A fitted model's guesses for possibly hypothetical materials (not calculations).

crystal & functional & remark & ε(0) \\
\hline
non-crystalline Ti$_{0.52}$La$_{0.38}$Zr$_{0.1}$O$_{1.81}$ & ML-DFT (r2SCAN) & a learned potential made the glass & 25.6 \\
non-crystalline B–C–N–H (59 at.% B, 10 at.% C, 15 at.% N and 16 at.% H, density 2.000 g/cm³) & ML-DFT (r2SCAN) & a learned potential made the glass & 8.7 \\
non-crystalline P$_{0.45}$S$_{0.55}$ & ML-DFT (r2SCAN) & a learned potential made the glass & 6.94 \\
amorphous Hf41La40Ti19 oxide & ML-DFT (r2SCAN) & a learned potential made the glass & 22.5 \\
non-crystalline Si$_{0.51}$C$_{0.49}$ (density 2.253 g/cm³) & ML-DFT (r2SCAN) & a learned potential made the glass & 11.4 \\
non-crystalline Ba$_{0.88}$Y$_{0.12}$O$_{1.06}$ & ML-DFT (r2SCAN) & a learned potential made the glass & 17.7 \\
non-crystalline Ti$_{0.89}$Ta$_{0.08}$Ge$_{0.03}$O$_{2.04}$ & ML-DFT (r2SCAN) & a learned potential made the glass & 29.7 \\
non-crystalline SiGaO$_x$N$_y$ (Si:Ga = 66:34, O:N = 49:51) & ML-DFT (r2SCAN) & a learned potential made the glass & 8.4 \\
amorphous Si25Se62Te13 & ML-DFT (r2SCAN) & a learned potential made the glass & 7.30 \\
amorphous Hf69Al31 oxynitride with 50% N & ML-DFT (r2SCAN) & a learned potential made the glass & 20.3 \\
non-crystalline Si$_{0.56}$Nb$_{0.33}$Al$_{0.11}$O$_{2.11}$ & ML-DFT (r2SCAN) & a learned potential made the glass & 7.10 \\
non-crystalline Ge$_{0.13}$Sb$_{0.15}$S$_{0.72}$ & ML-DFT (r2SCAN) & a learned potential made the glass & 9.6 \\
amorphous Mo49Al34Si12La5 oxide & ML-DFT (r2SCAN) & a learned potential made the glass & 9.1 \\
non-crystalline Al$_{0.42}$Hf$_{0.32}$La$_{0.26}$O$_{1.66}$ & ML-DFT (r2SCAN) & a learned potential made the glass & 16.4 \\
non-crystalline SrSiO$_x$N$_y$ (Sr:Si = 93:7, O:N = 78:22) & ML-DFT (r2SCAN) & a learned potential made the glass & 15.3 \\
non-crystalline SiAlLuO$_x$N$_y$ (Si:Al:Lu = 58:30:12, O:N = 72:28) & ML-DFT (r2SCAN) & a learned potential made the glass & 7.8 \\
non-crystalline Ti$_{0.46}$Zr$_{0.44}$Nb$_{0.1}$O$_{2.05}$ & ML-DFT (r2SCAN) & a learned potential made the glass & 26.6 \\
non-crystalline ZrYO$_x$N$_y$ (Zr:Y = 77:23, O:N = 7:93) & ML-DFT (r2SCAN) & a learned potential made the glass & 27.4 \\
non-crystalline Zn$_{0.7}$W$_{0.17}$Hf$_{0.13}$O$_{1.47}$ & ML-DFT (r2SCAN) & a learned potential made the glass & 14.9 \\
non-crystalline Sn$_{0.62}$Ga$_{0.25}$Zn$_{0.13}$O$_{1.745}$ & ML-DFT (r2SCAN) & a learned potential made the glass & 14.0 \\
non-crystalline Zr$_{0.64}$Ba$_{0.36}$O$_{1.64}$ & ML-DFT (r2SCAN) & a learned potential made the glass & 18.6 \\
amorphous Al45Zr40Ge12Cr3 oxide & ML-DFT (r2SCAN) & a learned potential made the glass & 14.2 \\
non-crystalline Al$_{0.4}$Ta$_{0.32}$Hf$_{0.28}$O$_{1.96}$ & ML-DFT (r2SCAN) & a learned potential made the glass & 14.4 \\
non-crystalline Ge$_{0.2}$As$_{0.48}$Se$_{0.32}$ & ML-DFT (r2SCAN) & a learned potential made the glass & 13.2 \\
non-crystalline In$_{0.08}$Si$_{0.12}$As$_{0.05}$S$_{0.75}$ & ML-DFT (r2SCAN) & a learned potential made the glass & 7.06 \\
non-crystalline HfLaZrO$_x$N$_y$ (Hf:La:Zr = 68:25:7, O:N = 66:34) & ML-DFT (r2SCAN) & a learned potential made the glass & 24.0 \\
amorphous Si95Fe5 oxynitride with 16% N & ML-DFT (r2SCAN) & a learned potential made the glass & 4.68 \\
a-W$_{0.65}$Ta$_{0.35}$ (density 2.299 g/cm³) & ML-DFT (r2SCAN) & a learned potential made the glass & 17.1 \\
non-crystalline La$_{0.86}$Si$_{0.14}$O$_{1.57}$ & ML-DFT (r2SCAN) & a learned potential made the glass & 23.7 \\
non-crystalline Ta$_{0.19}$Ge$_{0.2}$Sb$_{0.19}$Te$_{0.42}$ & ML-DFT (r2SCAN) & a learned potential made the glass & 27.0 \\
non-crystalline Hf$_{0.6}$Sc$_{0.4}$O$_{1.8}$ & ML-DFT (r2SCAN) & a learned potential made the glass & 19.9 \\
non-crystalline In$_{0.76}$Sn$_{0.24}$O$_{1.62}$ & ML-DFT (r2SCAN) & a learned potential made the glass & 15.9 \\